Estimates for ideal, clean interfaces

With ML-predicted r2SCAN+rVV10, we obtain for tetragonal AgGaSe₂ (110) with a chalcopyrite CuBS₂ (110) overlayer a work of separation of 0.4 J/m².
Calculations on Pm-3m LaCd(110) on C2/m Al2O3(100) with ML-predicted r2SCAN+rVV10 (remark: this method failed a lab check: work of separation) yield a work of separation of 0.9 J/m².